compound	symmetry	system	method	cutoff frequency for 50% of the phonon heat transport [cm-1]
trigonal CaSn2Te3	No. 164	at 300 K	ML-r²SCAN+rVV10	44
orthorhombic AmLu3Nd2O9	No. 46	at 300 K	ML-r²SCAN	42
tetragonal CdHg4Mg8S16Zn3	No. 119	at 300 K	ML-r²SCAN+rVV10	47
monoclinic B4BaCP4Si2	No. 8	at 300 K	ML-r²SCAN	75
hexagonal AlAsC6	No. 186	at 300 K	ML-r²SCAN	80
ZnSnAsP	R3m	at 300 K	ML-r²SCAN+rVV10	43
monoclinic As2Ni3O8	No. 14	at 300 K	ML-r²SCAN+U	71
rhombohedral BCr3Te8Zn2	No. 166	at 300 K	ML-r²SCAN+rVV10	37
trigonal AlIrLaO6	No. 163	at 300 K	ML-r²SCAN	63
rhombohedral Cl18Nb6Rb2V	No. 148	at 300 K	ML-r²SCAN+U	31
monoclinic HoNaO8W2	No. 8	at 300 K	ML-r²SCAN	50
rhombohedral Rb4Sb2Zn	No. 166	at 300 K	ML-r²SCAN+rVV10	22
CuAlGeTe4	I-4	at 300 K	ML-r²SCAN	34
monoclinic Al2BaMg2N4	No. 8	at 300 K	ML-r²SCAN	73
monoclinic Ba3Bi4Hf2Se13	No. 8	at 300 K	ML-r²SCAN+rVV10	23
cubic AsB3Se4	No. 225	at 300 K	ML-r²SCAN	61
orthorhombic AcHoSe3	No. 62	at 300 K	ML-r²SCAN	39
Pb4O(PO4)2	P21/c	at 300 K	ML-r²SCAN	26
SrAl2GeN4	Pmn21	at 300 K	ML-r²SCAN	71
rhombohedral Cr4NdO4Se8Y3	No. 160	at 300 K	ML-r²SCAN	50
Sc4N2Te2S	C2/m	at 300 K	ML-r²SCAN+rVV10	59
MnCr2TeO8	Cmmm	at 300 K	ML-r²SCAN+U+rVV10	110
NaSiTaO5	P21/c	at 300 K	ML-r²SCAN	61
monoclinic CrCu2O5	No. 12	at 300 K	ML-r²SCAN	52
monoclinic F5Fr2Pd	No. 11	at 300 K	ML-r²SCAN	31
hexagonal Br6Eu4O	No. 186	at 300 K	ML-r²SCAN+rVV10	24
orthorhombic CuLi3Mn9Ni2Te12	No. 33	at 300 K	ML-r²SCAN	25
SrCrTeO6	P-1	at 300 K	ML-r²SCAN+U	62
α-AlBaCaF7	-	at 300 K	ML-r²SCAN	46
Mn2Si2CN4O3	P-1	at 300 K	ML-r²SCAN	71
ThP2O7	P1	at 300 K	ML-r²SCAN	38
tetragonal O4Pd3	No. 135	at 300 K	ML-r²SCAN	72